Machine-learning estimates, not calculations

Ge on Y's site next to Nb on Y's site in cubic Y2O3 in Ia-3 was studied in surrogate HSE06, where its complex binding energy for total charge -1 equals 0.48 eV.
An interstitial vanadium atom adjacent to a substitutional Be impurity at the Si site in alpha-quartz SiO2 in P3221, no. 154 was studied in ML-HSE, where its E_b ((Be_Si–vanadium_i)^{+2} formed from Be_Si^{0} + vanadium_i^{+2}, positive if bound) equals 2.89 eV.
Within surrogate HSE06, substitutional Se on the N site with substitutional Y on the Si site as its nearest neighbour in sinoite (Si2N2O) (remark: shallow levels aren't counted) is found to have a +1/0 level, VBM-referenced of 0.86 eV.
Within estimated HSE06, the Mo-on-Al substitution in the first coordination shell of H at an interstitial site in wurtzite AlN in P63mc (remark: shallow levels aren't counted) is found to have a ε(+2/+1) referenced to the valence band edge of 2.02 eV.
Within ML-estimated HSE06, a Re_Hf substitution next to W on the Hf site in baddeleyite-type HfO2 is found to have a binding energy (positive if they attract) (Fermi level at mid-gap) of -0.08 eV.
Within estimated HSE06, a complex of Ag substituting for In and substitutional F on the P site at nearest-neighbour separation in zinc-blende InP in F-43m is found to have a pair binding energy at total charge +1 of 1.45 eV.
N on the Te sublattice next to Ge at a site normally held by Zn in cubic ZnTe was studied in ML-estimated HSE06, where its binding energy (positive if they attract) (between neutral defects) equals 1.38 eV.
Within surrogate HSE06, a Sb_La substitution next to an O interstitial in A-La2O3 is found to have a binding energy of the -2 complex of 0.73 eV.